junction between β-(Al$_{0.625}$Ga$_{0.375}$)$_2$O$_3$ and β-Al$_{1.5}$In$_{0.25}$Ga$_{0.25}$O$_3$, pseudomorphic on β-Al$_{0.25}$Ga$_{1.75}$O$_3$(010) by an ML model of a dielectric-dependent hybrid with spin–orbit coupling (remark: this method failed a lab check) => valence band step from β-Al$_{1.5}$In$_{0.25}$Ga$_{0.25}$O$_3$ to β-Al$_{1.25}$Ga$_{0.75}$O$_3$ 0.13 eV
junction between SrHfO$_3$ and LaInO$_3$, pseudomorphic on La$_{0.5}$Bi$_{0.5}$Al$_{0.75}$Sc$_{0.25}$O$_3$(001) by an ML model of a dielectric-dependent hybrid with spin–orbit coupling (remark: this method failed a lab check) => valence band step from LaInO$_3$ to SrHfO$_3$ -0.65 eV
junction between Ba$_{0.5}$Pb$_{0.5}$ZrO$_3$ and Ba$_{0.5}$Sr$_{0.5}$HfO$_3$, pseudomorphic on PbHfO$_3$(001) by an ML model of a dielectric-dependent hybrid with spin–orbit coupling (remark: this method failed a lab check) => valence band step from Ba$_{0.5}$Sr$_{0.5}$HfO$_3$ to Ba$_{0.5}$Pb$_{0.5}$ZrO$_3$ 0.98 eV
junction between YScO$_3$ and NaTa$_{0.75}$Nb$_{0.25}$O$_3$, pseudomorphic on Sr$_{0.5}$Pb$_{0.5}$TiO$_3$(001) by an ML model of a dielectric-dependent hybrid with spin–orbit coupling (remark: this method failed a lab check) => valence band step from NaTa$_{0.75}$Nb$_{0.25}$O$_3$ to YScO$_3$ 0.12 eV
junction between β-(Al$_{0.75}$In$_{0.25}$)$_2$O$_3$ and β-AlGaO$_3$, pseudomorphic on β-Al$_{0.75}$Ga$_{1.25}$O$_3$(001) by an ML model of a dielectric-dependent hybrid with spin–orbit coupling (remark: this method failed a lab check) => valence band step from β-AlGaO$_3$ to β-Al$_{1.5}$In$_{0.5}$O$_3$ -0.04 eV
junction between Sr$_{0.5}$Ca$_{0.5}$TiO$_3$ and LaAl$_{0.5}$Ga$_{0.5}$O$_3$, pseudomorphic on BaZr$_{0.75}$Hf$_{0.25}$O$_3$(001) by an ML model of a dielectric-dependent hybrid with spin–orbit coupling (remark: this method failed a lab check) => valence band step from LaAl$_{0.5}$Ga$_{0.5}$O$_3$ to Sr$_{0.5}$Ca$_{0.5}$TiO$_3$ 0.27 eV
junction between BaSnO$_3$ and PbHfO$_3$, pseudomorphic on BaSnO$_3$(001) by an ML model of a dielectric-dependent hybrid with spin–orbit coupling (remark: this method failed a lab check) => valence band step from PbHfO$_3$ to BaSnO$_3$ -1.20 eV
junction between β-Al$_{1.25}$In$_{0.5}$Ga$_{0.25}$O$_3$ and β-(Al$_{0.375}$Ga$_{0.625}$)$_2$O$_3$, pseudomorphic on β-AlGaO$_3$($\bar{2}$01) by an ML model of a dielectric-dependent hybrid with spin–orbit coupling (remark: this method failed a lab check) => valence band step from β-Al$_{0.75}$Ga$_{1.25}$O$_3$ to β-Al$_{1.25}$In$_{0.5}$Ga$_{0.25}$O$_3$ 0.32 eV
junction between La$_{0.5}$Y$_{0.5}$GaO$_3$ and NaSbO$_3$, pseudomorphic on LaGaO$_3$(001) by an ML model of a dielectric-dependent hybrid with spin–orbit coupling (remark: this method failed a lab check) => valence band step from NaSbO$_3$ to La$_{0.5}$Y$_{0.5}$GaO$_3$ 0.62 eV
junction between K$_{0.5}$Ag$_{0.5}$TaO$_3$ and K$_{0.5}$Na$_{0.5}$NbO$_3$, pseudomorphic on BaSnO$_3$(001) by an ML model of a dielectric-dependent hybrid with spin–orbit coupling (remark: this method failed a lab check) => valence band step from K$_{0.5}$Na$_{0.5}$NbO$_3$ to K$_{0.5}$Ag$_{0.5}$TaO$_3$ -0.07 eV
junction between β-Al$_{0.5}$In$_{0.5}$GaO$_3$ and β-AlIn$_{0.5}$Ga$_{0.5}$O$_3$, pseudomorphic on β-In$_{0.25}$Ga$_{1.75}$O$_3$(001) by an ML model of a dielectric-dependent hybrid with spin–orbit coupling (remark: this method failed a lab check) => valence band step from β-AlIn$_{0.5}$Ga$_{0.5}$O$_3$ to β-Al$_{0.5}$In$_{0.5}$GaO$_3$ 0.22 eV
junction between Ba$_{0.5}$Ca$_{0.5}$Zr$_{0.75}$Sn$_{0.25}$O$_3$ and Sr$_{0.5}$Ca$_{0.5}$HfO$_3$, pseudomorphic on PbZr$_{0.5}$Sn$_{0.5}$O$_3$(001) by an ML model of a dielectric-dependent hybrid with spin–orbit coupling (remark: this method failed a lab check) => valence band step from Sr$_{0.5}$Ca$_{0.5}$HfO$_3$ to Ba$_{0.5}$Ca$_{0.5}$Zr$_{0.75}$Sn$_{0.25}$O$_3$ -0.06 eV